A fitted model's guesses:

Formula & Symmetry & System & Functional & Remark & Result \\
\hline
thallium sodium tantalum selenide (Tl2NaTaSe4) & Fddd & (011) face & ML-r2SCAN+rVV10 & - & γ_surf 0.23 J/m2 \\
Hf & P63/mmc & Mn at infinite dilution & ML-r2SCAN & - & E_sol relative to the pure solute element 0.42 eV \\
Ge3TiC4 & Pm-3m & neutral C vacancy, C-rich & ML-r2SCAN & - & defect formation enthalpy ΔH_f -0.47 eV \\
strontium cadmium sulfide (SrCd4S5) & P3m1 & - & ML-r2SCAN & - & bulk elastic modulus 55 GPa \\
BaIn4O7 & C2/c & Ba migration by the interstitial mechanism, charge: 2, path: the easiest & ML-r2SCAN on a learned potential's paths & - & activation energy for migration 0.62 eV \\
bilayer NbCoTe2 & - & - & ML-r2SCAN+rVV10 & this method failed a lab check & work of separation 0.372 J/m2 \\
palladium zinc boride (Pd6Zn2B) & I4/m & (001) face & ML-PBEsol & - & γ_surf 1.64 J/m2 \\
Pm-3n Mo3Ga(100) on P2/c ZnWO4(010) & - & - & ML-r2SCAN+rVV10 with HSE06 band edges & this method failed a lab check & φ_Bn 0.37 eV \\
amorphous 28.6Al2O3·49.6TiO2·21.8La2O3 & - & - & ML-HSE06 & a learned potential made the glass & estimated E_g including tail states 4.71 eV \\
YPdScSe3 & Cmcm & (111) surface, from the bulk band edges & ML-r2SCAN+rVV10 & - & IP 4.78 eV \\
I-42m Zr3GeO8(001) on P63mc MgO(10-10) & - & - & ML-r2SCAN+rVV10 with HSE06 band edges & - & VBM of the film relative to the substrate -0.67 eV \\
InAs0.5625P0.4375/In0.5625Al0.4375As0.125P0.875 on InP(001) & - & - & ML-HSE06 with spin–orbit coupling & this method failed a lab check & VBM of the first layer relative to the second layer 0.39 eV \\
RbBe3In6AuS12 & P21/c & - & ML-r2SCAN+rVV10 & - & estimated band-gap energy 1.62 eV \\
Hf(O2)(SO4) & Pnma & - & ML-HSE06 & - & estimated band-gap energy 5.08 eV \\
Ba2LaScAg2Se6(001) slab & P-1 & - & ML-r2SCAN+rVV10 & - & IP 5.07 eV \\
Tb/AlGaSb2(001) stack & - & - & ML-r2SCAN & - & interfacial energy -2.36 J/m2 \\
Sm3AsS2 & C2/m & - & ML-HSE06 & 4f levels left out & estimated band-gap energy 0.00 eV \\
Fm-3m Al(110) on Fm-3m PbSe(110) & - & - & ML-r2SCAN+rVV10 with HSE06 band edges & this method failed a lab check & φ_Bn -0.37 eV \\
calcium barium bromide (Ca2BaBr6) & C2/m & - & ML-r2SCAN+rVV10 & - & estimated band-gap energy 4.99 eV \\
Sr3SbBO3 & P63/mmc & - & ML-r2SCAN+rVV10 & - & effective mass of electrons 0.82 m₀ \\
Zr5BiP4 & R-3m & - & ML-r2SCAN & - & estimated band-gap energy 0.00 eV \\
amorphous Ta83Zr9Te8 oxide & - & - & ML-r2SCAN with HSE06's shift & a learned potential made the glass; this method failed a lab check & estimated Tauc gap 4.54 eV \\
Rb4YSb3PbS10 & Cm & - & ML-r2SCAN & - & ε_∞ 5.63 \\
SrMg2Sb2(0001) [P-3m1]/CdTe(110) [F-43m] & - & - & ML-r2SCAN+rVV10 with HSE06 band edges & - & VBM of the film relative to the substrate 0.54 eV \\